Surrogate-model predictions

crystal & method & remark & work of separation W$_{sep}$ [J m-2] \\
\hline
AuZn(100) deposited on Re(10$\bar{1}$0) & ML-predicted r²SCAN+rVV10 & - & 3.3 \\
P6/mmm MgB2(10-11) on F-43m CdSe(100) & ML-predicted r²SCAN+rVV10 & this method failed a lab check: work of separation & 1.1 \\
DyH$_2$(111) deposited on BiI$_3$(0001) & ML-predicted r²SCAN+rVV10 & this method failed a lab check: work of separation & 0.7 \\
Fd-3m LaRu2(111) on Im-3m Nb(110) & ML-predicted r²SCAN+rVV10 & - & 2.9 \\
Ni$_3$B(011) deposited on CrB(010) & ML-predicted r²SCAN+rVV10 & - & 4.7 \\
CaWO$_4$(112) deposited on TlInS$_2$(0001) & ML-predicted r²SCAN+rVV10 & - & 0.3 \\
Pd(111) coating on orthorhombic perovskite-type CaSnO$_3$(001) & ML-predicted r²SCAN+rVV10 & this method failed a lab check: a work of adhesion's change between two substrates & 1.6 \\
Immm Ti3B4(001) on Pnma CaSc2O4(100) & ML-predicted r²SCAN+rVV10 & this method failed a lab check: work of separation & 1.3 \\
MgB$_2$(10$\bar{1}$0) deposited on Mo$_3$Ge(111) & ML-predicted r²SCAN+rVV10 & - & 6 \\
MgBr$_2$(0001) deposited on MnO$_2$(101) & ML-predicted r²SCAN+rVV10 & - & 0.2 \\
P4/mmm TiAlN2(001) [rock salt (100)] on P63mc KSnAs(10-10) & ML-predicted r²SCAN+rVV10 & this method failed a lab check: work of separation & 1 \\
Y$_2$BiO$_2$(103) deposited on Nb$_3$B$_4$(001) & ML-predicted r²SCAN+rVV10 & - & 2.4 \\
ZrRu(110) deposited on LaScO$_3$(100) & ML-predicted r²SCAN+rVV10 & this method failed a lab check: work of separation & 2.2 \\
Cs$_2$SnCl$_6$(100) deposited on cubic GaN(100) & ML-predicted r²SCAN+rVV10 & - & 0.4 \\
R-3m RbLuS2(10-11) on P4/nmm SmSF(001) & ML-predicted r²SCAN+rVV10 & - & 0.3 \\
R-3 BaSnF6(01-12) on Fm-3m K2Te(111) & ML-predicted r²SCAN+rVV10 & - & 0.3 \\
Fm-3m ScSe(100) on Pm-3m NbIr3(110) & ML-predicted r²SCAN+rVV10 & - & 3.4 \\
WSi$_2$(101) deposited on Pd$_2$Si(0001) & ML-predicted r²SCAN+rVV10 & - & 3.2 \\
TaRu(101) deposited on CaS(100) & ML-predicted r²SCAN+rVV10 & this method failed a lab check: work of separation & 1.1 \\
Fe(100) deposited on NaCl(100) & ML-predicted r²SCAN+rVV10 & this method failed a lab check: work of separation & 0.3 \\
Fd-3m Fe3O4(100) on Cmcm NiB(010) & ML-predicted r²SCAN+rVV10 & - & 2.2 \\
Be(0001) coating on N-terminated TaN(0001) (tungsten carbide type) & ML-predicted r²SCAN+rVV10 & this method has passed no lab check, and failed one on pairs that react & 4.3 \\
Co(0001) coating on cubic perovskite-type KMgF$_3$(110) & ML-predicted r²SCAN+rVV10 & this method failed a lab check: a work of adhesion's change between two substrates & 0.5 \\
C2/m Ni3Sn4(20-1) on Fm-3m Co2MnSi(110) & ML-predicted r²SCAN+rVV10 & - & 2.7 \\